{"compound": "2L-LuBr(OH)2 (SG 62)", "method": "ML-r²SCAN+rVV10", "remark": "this method failed a lab check", "work of adhesion (Wad) [J m-2]": 0.747}
{"compound": "bilayer CaMgP2Te6", "method": "ML-r²SCAN+rVV10", "remark": "this method failed a lab check", "work of adhesion (Wad) [J m-2]": 0.250}
{"compound": "bilayer MoTe5", "method": "ML-r²SCAN+rVV10", "remark": "this method failed a lab check", "work of adhesion (Wad) [J m-2]": 0.307}
{"compound": "bilayer Bi2SeS2", "method": "ML-r²SCAN+rVV10", "remark": "this method failed a lab check", "work of adhesion (Wad) [J m-2]": 0.273}
{"compound": "bilayer PbCl2Te2S2", "method": "ML-r²SCAN+rVV10", "remark": "this method failed a lab check", "work of adhesion (Wad) [J m-2]": 0.299}
{"compound": "bilayer OsOI2", "method": "ML-r²SCAN+rVV10", "remark": "this method failed a lab check", "work of adhesion (Wad) [J m-2]": 0.296}
{"compound": "bilayer ThLaTe6", "method": "ML-r²SCAN+rVV10", "remark": "this method failed a lab check", "work of adhesion (Wad) [J m-2]": 0.364}
{"compound": "bilayer TiRbTe", "method": "ML-r²SCAN+rVV10", "remark": "this method failed a lab check", "work of adhesion (Wad) [J m-2]": 0.290}
{"compound": "bilayer Nb2TlS3", "method": "ML-r²SCAN+rVV10", "remark": "this method failed a lab check", "work of adhesion (Wad) [J m-2]": 0.429}
{"compound": "bilayer Ca3Se4", "method": "ML-r²SCAN+rVV10", "remark": "this method failed a lab check", "work of adhesion (Wad) [J m-2]": 0.315}
{"compound": "bilayer SrCl2O4", "method": "ML-r²SCAN+rVV10", "remark": "this method failed a lab check", "work of adhesion (Wad) [J m-2]": 0.317}
{"compound": "bilayer CoCl2", "method": "ML-r²SCAN+rVV10", "remark": "this method failed a lab check", "work of adhesion (Wad) [J m-2]": 0.207}
{"compound": "bilayer TaCoSe4", "method": "ML-r²SCAN+rVV10", "remark": "this method failed a lab check", "work of adhesion (Wad) [J m-2]": 0.345}
{"compound": "bilayer SbCoTe2", "method": "ML-r²SCAN+rVV10", "remark": "this method failed a lab check", "work of adhesion (Wad) [J m-2]": 0.519}
{"compound": "bilayer Sb2Se3", "method": "ML-r²SCAN+rVV10", "remark": "this method failed a lab check", "work of adhesion (Wad) [J m-2]": 0.302}
{"compound": "bilayer Nb2CuSe4", "method": "ML-r²SCAN+rVV10", "remark": "this method failed a lab check", "work of adhesion (Wad) [J m-2]": 0.402}